Estimates for ideal, clean interfaces

formula; method; remark; result
orthorhombic SrSnO3(010) on a cubic LiBr(100) substrate; ML-r2SCAN+rVV10; -; work of separation (WoS) 1.11 J m⁻²
scheelite-structured SrMoO4(001) covered by Pb(111); ML-r2SCAN+rVV10; this method failed a lab check: a work of adhesion's change between two substrates; interfacial cleavage energy 0.35 J m⁻²
tetragonal Mo5Ge3(110) on a L12 Ni3Si(110) substrate; ML-r2SCAN+rVV10; -; work of separation (WoS) 4.83 J m⁻²
CuPd(110) on SrO(110) (rock salt structure); ML-r2SCAN+rVV10; this method failed a lab check: a work of adhesion's change between two substrates; interfacial cleavage energy 1.51 J m⁻²
trigonal TiTe2(0001) on a tetragonal TaO2(100) substrate; ML-r2SCAN+rVV10; -; work of separation (WoS) 0.33 J m⁻²
R-3m KTbS2(10-14) on R-3m RbSmS2(10-14); ML-r2SCAN+rVV10; -; work of separation (WoS) 0.96 J m⁻²
orthorhombic Ta3N5(001) on an orthorhombic Y3TaO7(100) substrate; ML-r2SCAN+rVV10; -; work of separation (WoS) 1.78 J m⁻²
rock salt-structured HfN(110) covered by Tl(0001); ML-r2SCAN+rVV10; this method has passed no lab check, and failed one on pairs that react; interfacial cleavage energy 1.95 J m⁻²
β-W(110) on a hexagonal Sc5Ge3(10-10) substrate; ML-r2SCAN+rVV10; -; work of separation (WoS) 3.63 J m⁻²
orthorhombic Pd7Se4(110) on a bcc Mo(110) substrate; ML-r2SCAN+rVV10; -; work of separation (WoS) 3.66 J m⁻²
γ-AgI(110) on a spinel Mg2GeO4(110) substrate; ML-r2SCAN+rVV10; -; work of separation (WoS) 0.58 J m⁻²
sulvanite-type Cu3VSe4(100) on a rhombohedral LaAlO3(01-12) substrate; ML-r2SCAN+rVV10; -; work of separation (WoS) 1.04 J m⁻²
tetragonal CrO2(101) on a tetragonal CuGaSe2(101) substrate; ML-r2SCAN+rVV10; this method failed a lab check: work of separation; work of separation (WoS) 0.9 J m⁻²
cubic YbHg(110) on a hexagonal NbB2(10-11) substrate; ML-r2SCAN+rVV10; -; work of separation (WoS) 2.3 J m⁻²
R-3m CsICl2(01-12) on I-42d CuAlSe2(101); ML-r2SCAN+rVV10; -; work of separation (WoS) 0.6 J m⁻²
orthorhombic Cu2SnTe3(010) on a hexagonal Co(0001) substrate; ML-r2SCAN+rVV10; -; work of separation (WoS) 1.66 J m⁻²